Machine-learning estimates, not calculations

Crystal & Method & Remark & W_sep [J/m²] \\
\hline
LaBi(100)/ErMg(100) interface & ML-estimated r2SCAN+rVV10 & - & 1.51 \\
Pb(111)/fluorite-structured CeO2(111) interface & ML-estimated r2SCAN+rVV10 & this method failed a lab check: a work of adhesion's change between two substrates & 0.69 \\
P63/mmc Dy(10-10) on P6422 TaSi2(10-10) & ML-estimated r2SCAN+rVV10 & - & 3.4 \\
Zr(0001)/RbSmO2(10-14) interface & ML-estimated r2SCAN+rVV10 & this method failed a lab check: work of separation & 1.44 \\
Im-3m Mo(100) on P63/mmc Nb2GaC(0001) & ML-estimated r2SCAN+rVV10 & - & 4.88 \\
TbTe(100)/Tm(10-11) interface & ML-estimated r2SCAN+rVV10 & - & 1.59 \\
P6/mmm LaCu2(10-11) on R-3c IrF3(10-14) & ML-estimated r2SCAN+rVV10 & this method failed a lab check: work of separation & 3.8 \\
Fm-3m PtIn2(111) on R-3m KNdS2(10-11) & ML-estimated r2SCAN+rVV10 & this method failed a lab check: work of separation & 0.58 \\
TiN(001)/B-terminated aluminium diboride-structured TiB2(0001) interface & ML-estimated r2SCAN+rVV10 & this method has passed no lab check, and failed one on pairs that react & 2.77 \\
P-3m1 Ba3MgNb2O9(10-12) on P-4m2 InGaP2(100) [zincblende (110)] & ML-estimated r2SCAN+rVV10 & - & 0.84 \\
TaRu(110)/hexagonal GaN(10-10) interface & ML-estimated r2SCAN+rVV10 & this method failed a lab check: work of separation & 3.25 \\
SrTl(100)/CuInSe2(101) interface & ML-estimated r2SCAN+rVV10 & this method failed a lab check: work of separation & 1.73 \\
Mo3Si(100)/Pd4Se(100) interface & ML-estimated r2SCAN+rVV10 & - & 4.53 \\
K(110)/Gd2O3(110) interface & ML-estimated r2SCAN+rVV10 & this method failed a lab check: work of separation & 1.29 \\
hexagonal C(0001)/CaWO4(001) interface & ML-estimated r2SCAN+rVV10 & this method failed a lab check: work of separation & 0.31 \\
CoAl(110)/BN(110) (zinc blende type) interface & ML-estimated r2SCAN+rVV10 & this method failed its lab check & 2.08 \\
Os(0001)/rhombohedral trifluoride-structured AlF3(10−10) interface & ML-estimated r2SCAN+rVV10 & this method failed a lab check: a work of adhesion's change between two substrates & 0.34 \\
ScF3(110)/BaZrO3(100) interface & ML-estimated r2SCAN+rVV10 & - & 0.67 \\
P63/mmc Re(0001) on P6/mmm ZrB2(10-11) & ML-estimated r2SCAN+rVV10 & - & 4.39 \\
Au(110)/InS(100) interface & ML-estimated r2SCAN+rVV10 & this method failed a lab check: work of separation & 0.73 \\
RhSi(100)/Hf(0001) interface & ML-estimated r2SCAN+rVV10 & - & 4.13 \\
Mo3B2(201)/ScNiBi(110) interface & ML-estimated r2SCAN+rVV10 & this method failed a lab check: work of separation & 3.1 \\
TaSi2(0001)/YCo5(11-21) interface & ML-estimated r2SCAN+rVV10 & - & 4.39 \\
PdAs2(100)/InTe(110) interface & ML-estimated r2SCAN+rVV10 & - & 0.94 \\
Fm-3m YP(100) on Fm-3m K2Te(110) & ML-estimated r2SCAN+rVV10 & this method failed a lab check: work of separation & 0.46 \\
SrMg(100)/SrSnO3(010) interface & ML-estimated r2SCAN+rVV10 & this method failed a lab check: work of separation & 3.22 \\
SnS2(0001)/ZnCl2(100) interface & ML-estimated r2SCAN+rVV10 & - & 0.32 \\
I4/mcm Ta2Si(112) on P-3m1 ZrS2(0001) & ML-estimated r2SCAN+rVV10 & this method failed a lab check: work of separation & 1.89 \\
Fm-3m Pd(111) on Fm-3m Cu(110) & ML-estimated r2SCAN+rVV10 & - & 3.52 \\
Ni2B(101)/SrZn2As2(10-11) interface & ML-estimated r2SCAN+rVV10 & this method failed a lab check: work of separation & 2.12 \\
Co2MnSi(111)/Rh(100) interface & ML-estimated r2SCAN+rVV10 & - & 4.96 \\
P63/mmc Ru(0001) on Immm Na2PtO2(011) & ML-estimated r2SCAN+rVV10 & this method failed a lab check: work of separation & 0.85 \\